Neural-network predictions for possibly hypothetical materials.

Calculations on Ca2AuAs2 (C2/m) with ML-HSE06 hybrid DFT yield an estimated band gap of 0.00 eV.
With ML-r2SCAN+rVV10, we obtain for trigonal Si₃N₄(10-10) deposited on Ba₂TiSi₂O₈(100) (remark: this method failed a lab check) a work of separation per unit area of 2.31 J m⁻².
Calculations on Ni(111)/W₂C(111) with ML-r2SCAN+rVV10 (remark: this method failed a lab check) yield an interface separation energy of 3.96 J m⁻².
With ML-r2SCAN+rVV10, we obtain for HfW₂(110) deposited on ferroelectric orthorhombic HfO₂(100) (remark: this method failed a lab check) a work of separation per unit area of 2.81 J m⁻².
With ML-DD-RSH-CAM, we obtain for a N atom occupying an O lattice site (N_O) in Sr₂LaSbO₆ (No. 148) (remark: further charges may be stable) a (0/-1) CTL above the VBM of 3.57 eV.
With ML-r2SCAN+rVV10 with HSE06 band edges, we obtain for Sn vacancy in Rb6CoSiSn3P9Se28 (P-1) (in the growth that favours it most) (remark: further charges may be stable) a defect formation enthalpy with the Fermi energy at midgap of 0.48 eV.
Calculations on amorphous Si₀.₅Hf₀.₃₉Ta₀.₁₁Ox with ML-r2SCAN+rVV10 (remark: a learned potential made the glass) yield a modulus of elasticity of 83 GPa.
With ML-r2SCAN+rVV10, we obtain for amorphous Si₀.₅₆Na₀.₂B₀.₁₄Al₀.₁Ox (remark: a learned potential made the glass) a modulus of elasticity of 52.2 GPa.
With ML-r2SCAN meta-GGA, we obtain for Sc₂Ta₂Ga₅Pt (No. 74) a K0 of 139 GPa.
With ML-HSE06 hybrid DFT, we obtain for Ca₂OTe (No. 2) an estimated band gap of 2.70 eV.
With ML-r2SCAN+rVV10 on a learned potential's paths, we obtain for V_B migration in NiB₃₂As₃₂ (No. 215) (ion charge: 2, path: the easiest) a migration barrier Em of 3.14 eV.
With ML-r2SCAN+rVV10, we obtain for amorphous Nb74Hf26 oxide (remark: a learned potential made the glass) a ΔEf of -3.05 eV per atom.
Calculations on the (011) surface of CaMg7Cu5 (Imm2) with ML-RPBE yield an adsorption energy of atomic nitrogen at the GGA-RPBE level of -0.43 eV.
Calculations on ordered SnSe₀.₅S₀.₅ (No. 8) with ML-r2SCAN+D4 yield a r2SCAN-BTE orientationally averaged lattice thermal conductivity at room temperature in the isotopically pure limit of 1.62 W/m-K.
With ML-r2SCAN meta-GGA, we obtain for Ba₃Na₂Br₃F₂₁ (No. 8) a K0 of 30.0 GPa.
Calculations on the (010) surface of PdAs2 (C2/m) with ML-r2SCAN meta-GGA yield a surface energy of 0.92 J m⁻².
Calculations on KGaSiO4 (P31c) with ML-GW (G₀W₀@r2SCAN) yield an estimated band gap of 7.44 eV.
Calculations on a Hf atom occupying a Ca lattice site (Hf_Ca) in CaZr₂O₅ (No. 64) with ML-HSE06 hybrid DFT (remark: further charges may be stable) yield a (+1/0) CTL above the VBM of 5.13 eV.
With ML-r2SCAN with HSE06's shift, we obtain for amorphous Hf85W11Ti4 oxide (remark: a learned potential made the glass; this method failed a lab check) an estimated optical band gap (Tauc) of 4.20 eV.
Calculations on the (113) facet of ZrNiSi₂ (No. 129) with ML-r2SCAN meta-GGA yield a work function of 4.32 eV.
Calculations on TiAl(101)/IrO₂(110) with ML-r2SCAN+rVV10 (remark: this method failed a lab check) yield an interface separation energy of 4.93 J m⁻².
Calculations on the (011) facet of ZrVIr (No. 38) with ML-r2SCAN meta-GGA yield a r²SCAN ΔE_ads(H) of -1.15 eV.
Calculations on the RhSn₂/Cd₂SeTe(110) interface with ML-r2SCAN meta-GGA yield a specific interfacial energy of 0.74 J m⁻².
Calculations on Nb₃MoCo₂ (No. 42) with ML-r2SCAN meta-GGA yield a formation energy per atom of -0.05 eV per atom.
With ML-r2SCAN with HSE06 band edges, we obtain for HfNi2Ga on β-Ga2O3(001) (remark: this method failed a lab check) a Schottky barrier height for electrons of 0.04 eV.
With ML-r2SCAN meta-GGA, we obtain for the Ru(C) alloy at 700 K a Gibbs free energy of grain boundary segregation of -1.06 eV.
With ML-r2SCAN+rVV10, we obtain for amorphous Te₀.₄₈Y₀.₂₂La₀.₁₆Hf₀.₁₄Ox (remark: a learned potential made the glass) a ΔEf of -2.46 eV per atom.
Calculations on a neutral Ir vacancy (V_Ir) in YIr₂ (No. 227) (under iridium-rich conditions) with ML-r2SCAN meta-GGA yield a formation energy E_f of 2.45 eV.
With ML-r2SCAN meta-GGA, we obtain for Te and Li on each other's sites in LiLaTe2 (P1) (charge: 0) an energy cost of swapping two nearby atoms of 3.36 eV.
With ML-r2SCAN+rVV10, we obtain for Pd₂Gd₅Mo₂N₆ (No. 5) a shear modulus μ of 79 GPa.
Calculations on ScMn₂Al₁₃Ga₂N₁₄ (No. 2) with ML-r2SCAN meta-GGA yield a hole mass of 4.1 m₀.
With ML-r2SCAN+rVV10 with HSE06 band edges, we obtain for a Mg vacancy (V_Mg) in ordered Mg₀.₅Cd₀.₅Sb₂ (No. 4) (in the growth regime where the defect forms most readily) (remark: further charges may be stable) a defect formation enthalpy with the Fermi energy at midgap of 1.19 eV.